Within ML-r²SCAN with HSE06 band edges, the RhO₂/3C-SiC(110) contact (remark: this method failed a lab check) is found to have an n-SBH of 0.99 eV.
the BaSi/3C-SiC(001) contact was studied in ML-r²SCAN with HSE06 band edges (remark: this method failed a lab check), where its n-SBH equals 0.41 eV.
Within ML-r²SCAN with HSE06 band edges, the HfOs/H-terminated diamond(001) contact (remark: this method failed a lab check) is found to have an n-SBH of 4.44 eV.
the Hf/AlN(000-1) contact was studied in ML-r²SCAN with HSE06 band edges (remark: this method failed a lab check), where its n-SBH equals 0.82 eV.
Within ML-r²SCAN with HSE06 band edges, the Ti₂Ga₃/4H-SiC(000-1) contact (remark: this method failed a lab check) is found to have an n-SBH of 1.18 eV.
the ZrMo₂/Si(001) contact, with Zn segregated at the interface was studied in ML-r²SCAN with HSE06 band edges (remark: this method failed a lab check), where its n-SBH equals 0.36 eV.
Within ML-r²SCAN with HSE06 band edges, the AuGa/AlN(10-10) contact (remark: this method failed a lab check) is found to have an n-SBH of 2.68 eV.
the TaAl₃/InAlP₂(001) contact was studied in ML-r²SCAN with HSE06 band edges (remark: this method failed a lab check), where its n-SBH equals 0.88 eV.